Rough figures, taken from calculations and perturbed at random

monoclinic HfO2, N replacing an O atom beside Mg in place of one Hf atom by approximate HSE06 (remark: Mg_Hf–N_O(+3) has rearranged away from the named sites; the host may rearrange around N_O(+3)) => reaction energy gain for Mg_Hf(0) + N_O(+3) → Mg_Hf–N_O(+3) 3.5 eV
wurtzite GaN in P63mc, one F atom in an interstitial position adjacent to Li at a site normally held by Ga by approximate HSE06 (remark: Li_Ga–F_i(0) can rearrange into a lower defect; Li_Ga–F_i can rearrange into a lower defect; F_i can rearrange into a lower defect) => binding energy, neutral complex from neutral partners 2.3 eV
monoclinic ZrO2, nearest-neighbour pair of the Ga-on-Zr substitution and an extra F atom between lattice sites by approximate HSE06 (remark: Ga_Zr–F_i(+1) can rearrange into a lower defect; a lower state of Ga_Zr–F_i(+1) may be missing; F_i(+1) can rearrange into a lower defect; F_i can rearrange into a lower defect) => energy lowering upon pairing, Ga_Zr(0) + F_i(+1) → Ga_Zr–F_i(+1) 2.12 eV
α-quartz SiO2, interstitial O with As substituting for Si as its nearest neighbour by approximate HSE06 => binding energy (positive if they attract) (As_Si(0) + O_i(-1) → As_Si–O_i(-1)) 3.33 eV